Machine-learning estimates for real and hypothetical materials:

bilayer Nb2AgS4 | ML-r2SCAN+rVV10 (remark: this method failed a lab check) | work of separation W_sep: 0.406 J/m^2